{"formula": "InP₂Rb", "sg": "P2₁, no. 4", "case": "temperature: 300", "xc": "ML-r²SCAN", "average LTC at 300 K excluding isotope scattering, from r2SCAN Boltzmann transport calculations [W/m·K]": 1.62}
{"formula": "CuO₅TeTi", "sg": "Cm, no. 8", "xc": "ML-r²SCAN", "average LTC at 300 K excluding isotope scattering, from r2SCAN Boltzmann transport calculations [W/m·K]": 3.6}
{"formula": "FO₆TlZr₃", "sg": "R3̄, no. 148", "case": "for T = 300 K", "xc": "ML-r²SCAN", "κL (isotopically pure) [W/m·K]": 2.52}
{"formula": "Ba₂Dy₃K₃S₁₁Y₂", "sg": "P1̄, no. 2", "xc": "ML-r²SCAN", "average LTC at 300 K excluding isotope scattering, from r2SCAN Boltzmann transport calculations [W/m·K]": 2.38}
{"formula": "Ga₆S₇Sc₂Si₃", "sg": "P4/mbm, no. 127", "xc": "ML-r²SCAN", "average LTC at 300 K excluding isotope scattering, from r2SCAN Boltzmann transport calculations [W/m·K]": 3.3}
{"formula": "BaSm2PdO5", "sg": "P4/mbm", "case": "temperature: 300", "xc": "ML-r²SCAN", "average LTC at 300 K excluding isotope scattering, from r2SCAN Boltzmann transport calculations [W/m·K]": 3.14}
{"formula": "YNi2BiTeO9", "sg": "P-31c", "case": "at 300 K", "xc": "ML-r2SCAN+U", "κL (isotopically pure) [W/m·K]": 7.7}
{"formula": "HoNd₃O₄Te₂", "sg": "Cc, no. 9", "case": "temperature: 300", "xc": "ML-r²SCAN", "average LTC at 300 K excluding isotope scattering, from r2SCAN Boltzmann transport calculations [W/m·K]": 3.5}